However they are worded, all statements below give machine-learned estimates of the named method's results, not calculations or measurements. Some random noise has been added.

The surrogate r2SCAN value of the segregation energy (best interface site versus semiconductor bulk, negative values favour pile-up) for the Mn interstitial located at the Ge(001)/GdSi (FeB type) boundary (remark: an idealized interface) is -3.8 eV.
Note that the surrogate r2SCAN interfacial segregation energy for an interstitial Ag atom sitting between the Pt (fcc) film and the Si(111) surface (remark: an idealized interface) is -3.6 eV.
Property: segregation energy (energy change on moving the dopant from inside the semiconductor to its most stable interface site); system: substitutional Sb on the Ge site at the plane of contact between Ru and Ge(110) (remark: an idealized interface); surrogate r2SCAN value: -0.9 eV.
The surrogate r2SCAN prediction for the best-site segregation energy of the Bi-on-Si substitution at the alpha-FeSi2/Si(001) interface (remark: an idealized interface) is -1.6 eV.
As for C on the Si sublattice at the junction of amorphous La0.9Ga0.1O1.5 and SiGe(001) (remark: an idealized interface; a learned potential made the glass), the solute segregation energy (energy with the dopant at its preferred interface site less that with it in the semiconductor) with surrogate r2SCAN comes out at -0.7 eV.
In surrogate r2SCAN, the segregation energy associated with substitutional Bi at the Si(111) face beneath a layer of V3Pd (relaxed from COD 1523039) (remark: an idealized interface) is -1.73 eV.
